Neural-network predictions for possibly hypothetical materials

Sr₂SnN₂ (Cmce, no. 64) by ML-r²SCAN -> intensity reflection coefficient at 450 nm 28.3 %
MgRh₂Al₆ (P2/m, no. 10) by ML-r²SCAN -> intensity reflection coefficient at 450 nm 54.5 %
Zr₂Li₃ (P4/nmm, no. 129) by ML-r²SCAN -> intensity reflection coefficient at 450 nm 58.8 %
Y4ZrN5 (R-3m) by ML-r²SCAN+rVV10 -> intensity reflection coefficient at 450 nm 24.1 %
NaZr₂ZnCoAs₂ (Cm, no. 8) by ML-r²SCAN -> intensity reflection coefficient at 450 nm 44.0 %
LaCa₂Si₂ (P2₁/m, no. 11) by ML-r²SCAN -> intensity reflection coefficient at 450 nm 45.1 %
Zr₂Pd₅P₂ (P4/mmm, no. 123) by ML-r²SCAN -> intensity reflection coefficient at 450 nm 52.2 %
Sc₈ZnAs₃Te₄ (R-3m, no. 166) by ML-r²SCAN+rVV10 -> intensity reflection coefficient at 450 nm 33.7 %
La₃Al₆V₄Cu₃Ni₂ (P6/mmm, no. 191) by ML-r²SCAN -> intensity reflection coefficient at 450 nm 52.8 %
NiScAu2 (P4/mmm) by ML-r²SCAN -> intensity reflection coefficient at 450 nm 52.4 %
Au₁₀Ge₂Bi (Fmmm, no. 69) by ML-r²SCAN -> intensity reflection coefficient at 450 nm 63.2 %
Ho10Sc11Ti2Al (P4/mmm) by ML-r²SCAN -> intensity reflection coefficient at 450 nm 48.1 %
BaLaTi₂O₆ (P4/mmm, no. 123) by ML-r²SCAN+U -> intensity reflection coefficient at 450 nm 11.7 %
FeCoGaPt (Pmmm, no. 47) by ML-r²SCAN -> intensity reflection coefficient at 450 nm 52.4 %
Ba2Ga3Co4Ge (P-4m2) by ML-r²SCAN -> intensity reflection coefficient at 450 nm 46.1 %
Pd₇CuAs₂ (I4/mmm, no. 139) by ML-r²SCAN -> intensity reflection coefficient at 450 nm 51.3 %
Pd₂Ag₃Au (Cmmm, no. 65) by ML-r²SCAN -> intensity reflection coefficient at 450 nm 51.8 %
La₁₅Y₁₁BTe₂₂N₃ (Pm, no. 6) by ML-r²SCAN+rVV10 -> intensity reflection coefficient at 450 nm 24.7 %
Au₁₃Zn₃ (P4mm, no. 99) by ML-r²SCAN -> intensity reflection coefficient at 450 nm 47.5 %
ZrRhCuIn (F-43m, no. 216) by ML-r²SCAN -> intensity reflection coefficient at 450 nm 45.6 %
AlCu₂Ga₂ (P4/mbm, no. 127) by ML-r²SCAN -> intensity reflection coefficient at 450 nm 75.4 %
Ni5Zn4Al (P4/mmm) by ML-r²SCAN -> intensity reflection coefficient at 450 nm 38.8 %
Zr₃Zn₂Ga (Cmmm, no. 65) by ML-r²SCAN -> intensity reflection coefficient at 450 nm 51.7 %
BSr₂Si₂ (P2₁/m, no. 11) by ML-r²SCAN -> intensity reflection coefficient at 450 nm 36.5 %